Output of a DFT surrogate for real and hypothetical materials (not calculations)

When amorphous silicon strontium tantalum oxynitride (Si₀.₆₂Sr₀.₃₂Ta₀.₀₆O₁.₄₂N₀.₁₉₄) is calculated with an ML model of a learned potential, the density is 3.5 g/cm³.
When amorphous Si₀.₅₈Sc₀.₃Al₀.₁₂Ox is calculated with ML-HSE06 hybrid DFT (remark: a learned potential made the glass), the predicted gap with tail states is 5.6 eV.
We ran ML-HSE06 hybrid DFT on H in an interstitial position in PtS in P4₂/m, #84 (remark: further charges may be stable) and found that its transition level above valence band (+1/0) is 1.2 eV.
We ran ML-GGA-PBEsol on ZrSiLa(0001) surface in R3̄, #148 and found that its surface energy is 0.9 J/m2.
We ran ML-r2SCAN meta-GGA on CsRbPt in P6₃/mmc, #194 and found that its mean lattice thermal conductivity with one isotope of each element at 300 K by the Boltzmann equation in r2SCAN is 0.7 W/(m K).
When Zn0.5Cd0.5Se/Ga0.5Al0.5P on MgS0.1875Se0.8125(110) is calculated with ML-HSE06+SOC (remark: this method failed a lab check), the electron barrier from the first layer into the second is 0.3 eV.
When SiC(110) (F4̄3m) on top of orthorhombic LaAsTe(101) is calculated with ML-r²SCAN+rVV10 (remark: this method failed a lab check), the work of separation is 1.2 J/m².
We ran ML-r²SCAN+rVV10 with HSE06 band edges on the Ag(111)–Ga₂O₃(011̄2) (corundum type) interface and found that its electron barrier is 1.4 eV.
When amorphous Al₀.₃₉La₀.₃₈Sr₀.₂₃Ox is calculated with ML-r²SCAN+rVV10 (remark: a learned potential made the glass), the density is 4.8 g/cm³.
We ran ML-r2SCAN meta-GGA on MgY on top of a-ZrO₂ (remark: a learned potential made the glass) and found that its unrelaxed work of separation is 3.5 J/m².
We ran ML-HSE06+SOC on Zn₀.₂₅Cd₀.₇₅S₀.₈₁₂₅Se₀.₁₈₇₅/InAs₁₋ₓPₓ (x = 0.8125), pseudomorphic on InP(110) (remark: this method failed a lab check) and found that its electron barrier from the first layer into the second is 0.1 eV.
We ran ML-r²SCAN+rVV10 on NaLaS2 in R-3m and found that its hole mass is 1.7 m_e.
When amorphous Ti87B13 oxynitride with 57% N is calculated with ML-r²SCAN+rVV10 (remark: a learned potential made the glass), the density is 4.0 g/cm³.
When an orthorhombic LaFeO₃(100)/monoclinic ZrO₂(111) junction is calculated with ML-r²SCAN+rVV10 with HSE06 band edges, the valence offset (film less substrate) is 0.5 eV.
We ran ML-r2SCAN meta-GGA on YInSb₂S₃O₃ in Pnma, #62 (T = 300 K) and found that its isotopically pure lattice thermal conductivity is 2.1 W/(m K).
When P42/mnm MgF2(100) on Ia-3 In2O3(100) is calculated with ML-r²SCAN+rVV10 (remark: this method failed a lab check), the work of separation is 0.9 J/m².
When a rhombohedral Bi₂Te₃(0001)/α-SnWO₄(010) junction is calculated with ML-r²SCAN+rVV10 with HSE06 band edges, the valence offset (film less substrate) is 0.1 eV.
We ran ML-r²SCAN+rVV10 on rhombohedral Ga₂O₃(011̄2) on top of α-CdP₂(100) (remark: this method failed a lab check) and found that its work of separation is 0.9 J/m².
We ran ML-r2SCAN meta-GGA on Ni₄Mg₅(100) surface in I4/mmm, #139 and found that its work function is 3.7 eV.
When C₄H₈ZnNO₂S in P2₁2₁2₁, #19 is calculated with ML-r²SCAN+rVV10, the bulk modulus is 21 GPa.
We ran ML-HSE06 hybrid DFT on Sr₂InSiO₅ in Cmc2₁, #36 and found that its predicted band gap is 0.8 eV.
When amorphous Se₀.₆₆Ga₀.₁₉Ge₀.₁S₀.₀₅ is calculated with ML-r²SCAN+rVV10 (remark: a learned potential made the glass), the Young's modulus is 20 GPa.
We ran ML-r2SCAN meta-GGA on K₆Ta₄O₁₃F in Cm, #8 and found that its formation energy is -2.7 eV/atom.
When Ca₃Mg₁₂Al₂Ga in Pmma, #51 is calculated with ML-r2SCAN meta-GGA, the formation energy is -0.1 eV/atom.
We ran ML-RPBE on the (01-18) surface of Sc3Cu2Al7 in R-3m and found that its adsorption energy of H by RPBE is -0.5 eV.
When WC-type MoP(101̄1) on top of hexagonal Nb₄AlC₃(0001) is calculated with ML-r²SCAN+rVV10 (remark: this method failed a lab check), the work of separation is 4.5 J/m².
When NdB(130) surface in Cmcm, #63 is calculated with ML-r2SCAN meta-GGA, the adsorption energy of H by r2SCAN is -1.0 eV.
When RbLuMnSe₃ in Cmcm, #63 is calculated with ML-r²SCAN+rVV10, the hole mass is 2.2 m_e.
We ran ML-r²SCAN+rVV10 on CsBa₄Ge₃ in I4/mcm, #140 and found that its formation energy is -0.6 eV/atom.
When LaY₃Bi₈Ta₄O₂₈ in P1̄, #2 is calculated with ML-r2SCAN meta-GGA, the hole mass is 4 m_e.
When Cd₂Ge₂AsP₃ in C2, #5 is calculated with ML-r2SCAN meta-GGA, the static dielectric constant is 14.
We ran ML-HSE06 hybrid DFT on Pb₂Al₂Si₂O₉(001) surface in Pbcn, #60 (from the bulk band edges) and found that its ionization energy is 6.4 eV.